Output of a DFT surrogate for real and hypothetical materials (not simulated directly):

F3KMnO3P (P21/c) by ML-r²SCAN+U (remark: without LO-TO splitting) => ω_max(Γ) 1143 cm^-1
Ag3I6In (P21) by ML-r²SCAN+rVV10 (remark: without LO-TO splitting) => ω_max(Γ) 174 cm^-1
BeO10Ru4Zn (Cmcm) by ML-r²SCAN+U (remark: without LO-TO splitting) => ω_max(Γ) 814 cm^-1
BeSe2Zn (Pban) by ML-r²SCAN+rVV10 (remark: without LO-TO splitting) => ω_max(Γ) 551 cm^-1
LaMg4Pd3 (Pm-3n) by ML-r2SCAN (remark: without LO-TO splitting) => ω_max(Γ) 261 cm^-1
Al6Ba2O19Sn3Zn3 (P-1) by ML-r²SCANh (remark: without LO-TO splitting) => ω_max(Γ) 901 cm^-1
Li2CoI4 (P2/m) by ML-r²SCAN+U (remark: without LO-TO splitting) => ω_max(Γ) 263 cm^-1
BaPdZr2O6 (Cmmm) by ML-r2SCAN (remark: without LO-TO splitting) => ω_max(Γ) 767 cm^-1
Ba2MgZnAs2F2 (P-3m1) by ML-r2SCAN (remark: without LO-TO splitting) => ω_max(Γ) 322 cm^-1
As5Y3 (Fdd2) by ML-r2SCAN (remark: without LO-TO splitting) => ω_max(Γ) 245 cm^-1
Zn4BeO5 (P21/c) by ML-r2SCAN (remark: without LO-TO splitting) => ω_max(Γ) 753 cm^-1
BaF6Zn2 (P21/m) by ML-r2SCAN (remark: without LO-TO splitting) => ω_max(Γ) 489 cm^-1
AsCaFMg (P4/nmm) by ML-r2SCAN (remark: without LO-TO splitting) => ω_max(Γ) 357 cm^-1
Sm2TiO5 (Pnma) by ML-r2SCAN (remark: without LO-TO splitting) => ω_max(Γ) 848 cm^-1
VO2H (Cc) by ML-r2SCAN (remark: without LO-TO splitting) => ω_max(Γ) 2875 cm^-1
Br10Ge3La6Tc (P-1) by ML-HSEsol (remark: without LO-TO splitting) => ω_max(Γ) 252 cm^-1
F4MoO (I4) by ML-r²SCAN+rVV10 (remark: without LO-TO splitting) => ω_max(Γ) 1005 cm^-1
NbTe8Ti4 (Cm) by ML-r²SCAN+rVV10 (remark: without LO-TO splitting) => ω_max(Γ) 264 cm^-1
CsMgO4SnTl (R3) by ML-r2SCAN (remark: without LO-TO splitting) => ω_max(Γ) 728 cm^-1
GaO12Rh7 (C2/c) by ML-r2SCAN (remark: without LO-TO splitting) => ω_max(Γ) 659 cm^-1
Mg4Mn6O15Rb (Im-3m) by ML-r²SCAN+U (remark: without LO-TO splitting) => ω_max(Γ) 655 cm^-1
Ge3Ir3Ta2Zr (R3m) by ML-r2SCAN (remark: without LO-TO splitting) => ω_max(Γ) 246 cm^-1
Ba4Gd2Pt3S6Se4 (P-3m1) by ML-r²SCAN+rVV10 (remark: without LO-TO splitting) => ω_max(Γ) 352 cm^-1
Ti2SO3 (P212121) by ML-r²SCAN+rVV10 (remark: without LO-TO splitting) => ω_max(Γ) 755 cm^-1
B8CaO16Sr3 (Pba2) by ML-r²SCAN+U (remark: without LO-TO splitting) => ω_max(Γ) 1569 cm^-1
CrGaS (P213) by ML-r2SCAN (remark: without LO-TO splitting) => ω_max(Γ) 340 cm^-1
As4Mn3S14Sr (P21/c) by ML-r²SCAN+U (remark: without LO-TO splitting) => ω_max(Γ) 420 cm^-1
AlSbTeZn (Pmn21) by ML-HSEsol (remark: without LO-TO splitting) => ω_max(Γ) 335 cm^-1
NNbO3Ti (P21) by ML-r2SCAN (remark: without LO-TO splitting) => ω_max(Γ) 838 cm^-1
Ge3SeTe2 (P3m1) by ML-r²SCAN+rVV10 (remark: without LO-TO splitting) => ω_max(Γ) 190 cm^-1
MgGeB2Se6 (P1) by ML-r2SCAN (remark: without LO-TO splitting) => ω_max(Γ) 592 cm^-1
Ga10Ge2O25Si3 (C2) by ML-r2SCAN (remark: without LO-TO splitting) => ω_max(Γ) 1059 cm^-1